According to ML-HSE06, Rb4MgU3O12 (space group Im-3m) has an estimated electronic band gap of 3.87 eV.
According to ML-r2SCAN, amorphous Hf47Si33Y20 oxide (remark: a learned potential made the glass) has a low-frequency dielectric constant of 12.9.
At the ML-HSE06 level, SrO3 (space group Aea2) shows a formation enthalpy of -1.40 eV/atom.
At the ML-r²SCAN+rVV10 with HSE06 band edges level, Fm-3m CoSi2 (111) on a R-3m RbLuSe2 (10-14) substrate (remark: this method failed a lab check) shows a Schottky barrier height for electrons of 1.30 eV.
At the ML-r²SCAN+rVV10 level, F-43m InP (110) grown on P63/mmc AlTi4N3 (0001) (remark: this method failed a lab check) shows a work of separation of 3.20 J m⁻².
According to ML-HSE06, amorphous Si65Al20Sr15 oxide (remark: a learned potential made the glass) has an estimated electronic gap counting tail states of 5.60 eV.
At the ML-r2SCAN level, Pr2AlSn2 (space group P6322) shows a formation enthalpy of -0.71 eV/atom.
At the ML-r²SCAN+U level, Sc11W12SbO48 (space group P2/m) shows a bulk modulus B0 of 216 GPa.
At the ML-r2SCAN level, the (041) surface of ScSnH (space group Cmcm) shows a work function of 4.09 eV.
According to ML-r²SCAN and HSE06, Pb2LuGa3O8 (space group Pn-3m) has a high-frequency relative permittivity of 3.84.
At the ML-r2SCAN level, ScCo4B (space group P6/mmm) shows a rigidity modulus of 77 GPa.
At the ML-r2SCAN level, Ba4Ac8Cd3FeO20 (space group P4/mbm) shows an estimated electronic band gap of 0.91 eV.
At the ML-r2SCAN level, BaCu6O12 (space group P4/n) (remark: without LO-TO splitting) shows a maximum zone-center phonon frequency (no LO-TO splitting) of 827 cm-1.
At the ML-r2SCAN level, La2CaPd (space group Pnma) shows a formation enthalpy of -0.42 eV/atom.
At the ML-HSE06+SOC level, the Ga0.75In0.25As/CdTe0.1875S0.8125 heterojunction, (001) orientation, at the in-plane lattice constant of InP (remark: this method failed a lab check) shows a CBO (CdS0.8125Te0.1875 relative to In0.25Ga0.75As) of 0.02 eV.
At the ML-r2SCAN level, monazite-type PrVO4 shows an εs of 14.5.
According to ML-r2SCAN, Sc8In2Cu5Ge6C4 (space group P-6m2) has a bare plasma frequency ωpl of 2.84 eV.
At the ML-r2SCAN level, SnPt2O6 (space group Pbcn) shows a formation enthalpy of -1.00 eV/atom.
At the ML-r2SCAN level, amorphous SiO2/HfO2 with an oxide layer of 75% Li and 25% P (remark: a learned potential made the glass; this method failed a lab check; the HfO2 is largely crystalline) shows a shift in threshold voltage of -0.783 V.
According to ML-r²SCAN+rVV10, amorphous Si88C12 at 2.412 g/cm³ (remark: a learned potential made the glass) has a ΔEf of 0.28 eV/atom.
At the ML-r²SCAN+rVV10 level, Pm-3m ScPt (110) grown on Fm-3m HfO2 (111) (remark: this method failed a lab check) shows a work of separation of 1.58 J m⁻².
At the ML-r²SCAN+rVV10 level, Cs3ZrClF6 (space group P-1) shows a rigidity modulus of 9.2 GPa.
According to ML-r2SCAN, LiCaNiB2 (space group P-6m2) has a bare plasma frequency ωpl of 4.55 eV.
According to ML-GW (G₀W₀@r²SCAN), DyCsTe2 (space group P-421m) (remark: 4f levels left out) has an estimated electronic band gap of 2.60 eV.